Estimates, from a fitted model

Columns: ML-estimated enthalpy of formation from the elements [eV/atom]; ML-estimated bulk modulus [GPa]; ML-estimated linear coefficient of thermal expansion [10⁻⁶/K]
Ag3SbS4 is -0.17, 41.0, 10.1
TlIr2 is 0.25, 202, 9.6
BiS$_{0.15}$Se$_{0.85}$I is -0.36, 23.3, 22.4
bromine chloride is -0.12, 7.5, 50.4
HoAl$_{8}$Cr$_{4}$ (#139) is -0.26, 110, 12.5
LaCu is -0.15, 47.5, 14.6
Tb6Ni(SnS7)2 is -1.70, 67, 11.6
BaCuSbF is -1.84, 54, 19.9
ScAl6 is -0.30, 83, 16.8
Ba3O4 is -2.59, 69, 16.0
Co$_{2}$Br$_{3}$ is -0.65, 17.2, 26.5
Zr$_{2}$Rh$_{7}$ is -0.66, 221, 9.1
AuPb is -0.11, 65, 18.0
V$_{8}$B$_{41}$ is -0.35, 223, 6.4
Ni$_{3}$Ge$_{4}$ is -0.27, 136, 13.8
SrAg$_{2}$Hg$_{2}$O$_{4}$ is -0.95, 59, 14.0
Yb$_{2}$Ni$_{2}$Sn is -0.54, 86, 14.9
Ag$_{3}$SbSe$_{3}$ is -0.18, 26.4, 17.1
thallium(I) triiodide is -0.34, 10.3, 41.5
potassium hexabromotitanate is -1.70, 14.8, 36.1
Er$_{3}$In$_{3}$Rh$_{2}$C$_{6}$O$_{15}$ is -1.89, 86, 8.7
Rb$_{2}$MoCl$_{6}$ is -1.69, 14.8, 33.3
BaCe$_{3}$Nb$_{2}$O$_{11}$ is -3.51, 128, 10.0
AsIr is -0.33, 201, 9.4